Estimates, from a fitted model

For each compound: ML-estimated lattice constant c [Angstrom]; ML-estimated Debye temperature [K]
Pr2P7Sn12 (space group P-6): 8.0 240
CoK2Br4 (space group P4/mmm): 10.1 150
AgNaS (space group P4/nmm): 5.7 259
HoSi3Pd (space group I4mm): 12.5 374
Ge0.969Ga0.026Mo0.002W0.003O2 (space group P42/mnm): 4.06 742
KIn3Cr2O14H6 (space group R-3m): 15.3 341
GdGa6 (space group P4/nbm): 8.1 283
Ni3ScB2 (space group P6/mmm): 3.91 592
NaFe0.2Sc1.8PO12S2 (space group R-3c): 17.6 491
MoMnBaF (space group P4/nmm): 9.8 239
W0.7O0.3 (space group P6_3/mmc): 7.6 314
Co0.97Ni0.03NdSi (space group P4/nmm): 7.6 316
Ti3Sn0.88Pb0.12C2 (space group P6_3/mmc): 18.9 596
Er0.95Lu0.05Al2Ge2 (space group P-3m1): 7.4 308
GaZnLuS4 (space group P3m1): 12.9 286
Ag0.92Li0.08DyO2 (space group R-3m): 19.6 275
H2V2Bi2O (space group I4/mmm): 12.2 209
Mg2La2Ba4O9 (space group P-4n2): 8.9 341
FeSc6F2 (space group P-62m): 4.86 367
HfFePO6 (space group P-31c): 8.0 478
NaFe0.96Co0.04As (space group P4/nmm): 7.8 280
CuCoNaF6 (space group P4_2/mnm): 8.1 348
WCs2F6 (space group P-3m1): 6.7 184
Ti2Y2Se2O5 (space group I4/mmm): 22.2 383